Properties predicted by machine learning for possibly hypothetical materials (not calculations):

Q: What does ML-r²SCAN with HSE06 band edges give for PtSn on a Ga2AsP(001) substrate (remark: this method failed a lab check)?
A: The electron barrier height is 1.20 eV.

Q: What does ML-r²SCAN with HSE06 band edges give for Zr2Si on an InAlAs2(001) substrate (remark: this method failed a lab check)?
A: The electron barrier height is 0.51 eV.